Within ML-DFT-r2SCAN, AlHf6O3(10-12) in No. 194 is found to have a specific surface energy of 2.0 J m-2.
Within ML-r²SCAN+rVV10, Fm-3m Au(111) on Ia-3 Sc2O3(110) (remark: this method failed a lab check) is found to have an ideal work of separation of 0.9 J m-2.
Zr3Ga in No. 223 was studied in ML-DFT-r2SCAN, where its bulk modulus B_0 equals 104 GPa.
Pt3Zn on GaSb(110) was studied in ML-r²SCAN with HSE06 band edges (remark: this method failed a lab check), where its Schottky barrier to the conduction band equals 0.4 eV.
Nd3U2CO11 in No. 11 was studied in ML-DFT-HSE06, where its optical permittivity ε_opt equals 4.2.
Within ML-r²SCAN on a learned potential's paths, F migration by the interstitial mechanism in FTeSmN in P4/nmm (path: the easiest) is found to have a migration barrier E_m of 0.4 eV.
P42/mnm GeO2(100) on I-43d Th3P4(110) was studied in ML-r²SCAN+rVV10 (remark: this method failed a lab check), where its ideal work of separation equals 1.7 J m-2.
Within ML-r²SCAN+rVV10, CsZn2ScS4(01-11) in No. 164 is found to have an ionization energy of 4.8 eV.
Within ML-RPBE, the (001) surface of Ca3Tm2Ni18P13 in P4mm is found to have an oxygen adsorption energy calculated with the RPBE functional of -1.1 eV.
Within ML-r²SCAN with HSE06's shift, amorphous GeO2–BaO (69 mol% GeO2, 31 mol% BaO) (remark: a learned potential made the glass; this method failed a lab check) is found to have an estimated optical band gap (Tauc) of 4.5 eV.
Within ML-DFT-r2SCAN, LiBiCr7Ge3O16 in No. 3 is found to have an estimated electronic band gap of 1.4 eV.
Within ML-DFT-r2SCAN, Pr2PdGa12 in No. 125 is found to have a formation energy from the elements of -0.5 eV atom⁻¹.
Within ML-r²SCAN+rVV10, Ta5S2 in No. 139 is found to have a plasma frequency of 4.2 eV.
a SrZr0.75Sn0.25O3/Ba0.5Ca0.5Sn0.75Ti0.25O3 heterostructure, coherently strained to (001)-oriented SrZr0.75Sn0.25O3 was studied in an ML model of a dielectric-dependent hybrid+SOC (remark: this method failed a lab check), where its valence-band offset (SrZr0.75Sn0.25O3 minus Ba0.5Ca0.5Sn0.75Ti0.25O3) equals -0.2 eV.
rhombohedral LaAlO3 (11-20) on a trigonal GeO2 (10-10) substrate was studied in ML-r²SCAN+rVV10 (remark: this method failed a lab check), where its ideal work of separation equals 2.5 J m-2.
Within ML-r²SCAN+rVV10 with HSE06 band edges, a tetragonal BaWO4 (112)/δ-ZnCl2 (010) junction is found to have a valence-band offset (BaWO4 minus ZnCl2) of -0.3 eV.